Every entry in this file is a machine-learned estimate of what the listed functional would return, not a calculated or measured result. Some random noise has been added.

We consider Pb(111) bonded to Ti-ended Ti5Si3(10-11) (Mn5Si3 structure) with a sheet density of 8.2e14 N atoms per cm² in between (remark: not checked against measurements), for which the ML-estimated r2SCAN relaxed film-substrate work of separation is 0.1 J/m2.
For the 1NN complex of Li on the Si sublattice with one Sc atom in place of a host Si atom in SiGe, the pair binding energy (neutral charge states, negative if unbound) at the ML-estimated HSE06 level of theory is 2.02 eV.
We consider rhombohedral LaAlO3 containing a single Ni interstitial and one vanadium atom in an interstitial position as nearest neighbours, for which the ML-estimated HSE06 pair binding strength (energy by which the neutral pair lies below its separate neutral constituents) is 0.8 eV.
System: Cu(111) in contact with LiF(110) (rock salt structure) across an interface containing 10.7 atoms of H per square nanometre (remark: not checked against measurements); functional: ML-estimated r2SCAN; relaxed interfacial work of separation: 0.1 J/m2.
The neutral-state binding energy obtained with ML-estimated HSE06 for Ru substituting for Ga in the first coordination shell of the Se-on-Sb substitution in GaSb is about 0.6 eV.
According to ML-estimated r2SCAN+rVV10, the relaxed work of separation (impurity left on the energetically preferred surface) for TiN(001) on N-ended Ta2N(-12-11) (ε-Fe2N structure) with 1.3e15 atoms/cm² of N where the two meet (remark: this method has passed no lab check, and failed one on pairs that react) equals about 0.5 J/m2.
For bulk hexagonal BN containing the Sr-on-B substitution and one H atom in place of a host N atom as nearest neighbours, the ML-estimated HSE06 pair dissociation energy (energy needed to split the neutral pair into isolated neutral defects) is 4.77 eV.
Applied to an interstitial Au atom placed at the Mo3Si-on-Si(110) interface (remark: an idealized interface), ML-estimated r2SCAN gives the bulk-to-interface transfer energy (dopant energy at the best interface site minus that in the semiconductor) as -2.57 eV.
Method: ML-estimated HSE06; property: binding energy of the added interstitial; structure: a vacancy decorated with three Zn on adjacent substitutional sites in Ge (Fd-3m) after capturing the Mo interstitial (remark: all defects neutral); value: 1.9 eV.
With exchange and correlation described by ML-estimated HSE06, the pair binding energy for the Au adatom paired with the Ba_W substitutional defect at nearest-neighbour distance in monolayer WS2 (remark: all defects neutral) is 1.52 eV.
Question: For an interstitial Ta atom at the Ti3Au/Si(001) interface (remark: an idealized interface), what is the segregation energy (best interface site versus semiconductor bulk, negative values favour pile-up) in ML-estimated r2SCAN? Answer: -3.1 eV.
